Estimates, from a fitted model

For each compound: ML-estimated formation enthalpy [eV/atom]; ML-estimated hardness [GPa]
gallium silicide GaSi: -0.01 5.5
Nb0.69S0.23As: -0.71 7.1
intermetallic Pt13Pb9: -0.27 3.6
AgHSe: -0.06 0.67
YGe2: -0.66 3.2
Cr0.06Mo0.94C1.007: -0.20 22
Eu0.4Fe0.6Se: -1.10 1.7
Nd3SbO7: -3.20 9
ruthenium carbide Ru23C6: 0.08 8
rubidium sodium lanthanum hydride Rb2NaLaH6: -0.42 2.1
intermetallic InCo: -0.03 3.8
Ti5S15Pd16: -0.73 3.5
MgN2H6F2: -1.22 1.5
hafnium ruthenium lead oxide HfRu3PbO9: -1.70 11
RbH2OF (Cmcm): -1.79 0.8
barium titanium copper selenide BaTi4CuSe10: -1.26 3.1
indium silicide InSi2: 0.09 3.7
Br5Sc: -1.35 0.72
TeS2: 0.00 1.0
sodium niobium oxide Na2NbO4: -2.49 4.3
intermetallic LuPt12: -0.22 1.7
zinc manganese oxide Zn2.28Mn0.72O4: -1.78 7.9
intermetallic AgSc2: -0.24 2.2
La2H2O7: -2.12 3.5